| crystal | space group | system | method | remark | result |
|---|---|---|---|---|---|
| Li$_{3}$Nb$_{3}$Cu$_{3}$SiMo$_{3}$O$_{23}$ | No. 2 | - | ML-r2SCAN | - | optical dielectric constant 4.6 |
| SrGa$_{2}$P$_{2}$ | No. 194 | - | ML-DD-RSH-CAM with spin-orbit coupling | - | estimated E$_{g}$ 0.7 eV |
| PbTiO$_{3}$/SrZrO$_{3}$ heterojunction on a (001) SrZrO$_{3}$ substrate | - | - | an ML model of a dielectric-dependent hybrid+SOC | this method failed a lab check | valence-band edge of PbTiO$_{3}$ above that of SrZrO$_{3}$ 1.5 eV |
| AsAuSeO$_{6}$ | No. 15 | - | ML-r2SCAN | - | bulk modulus 93 GPa |
| Ca$_{2}$YGa$_{5}$Pd$_{10}$ (110) | No. 6 | - | ML-r2SCAN | - | surface formation energy 1.2 J/m² |
| BiGaWO6 | P31c | Ga migration by the vacancy mechanism, charge: 2, path: the easiest | ML-r2SCAN on a learned potential's paths | - | migration energy 1.9 eV |
| melt-quenched amorphous 49.3B$_{2}$O$_{3}$·25.4MgO·25.4ZrO$_{2}$ | - | - | ML-r2SCAN+rVV10 | a learned potential made the glass | energy of formation -2.8 eV/atom |
| NaNb$_{0.5}$Ta$_{0.5}$O$_{3}$/Bi$_{0.5}$La$_{0.5}$GaO$_{3}$ heterojunction on a (001) PbTiO$_{3}$ substrate | - | - | an ML model of a dielectric-dependent hybrid+SOC | this method failed a lab check | valence-band edge of NaTa$_{0.5}$Nb$_{0.5}$O$_{3}$ above that of La$_{0.5}$Bi$_{0.5}$GaO$_{3}$ -0.7 eV |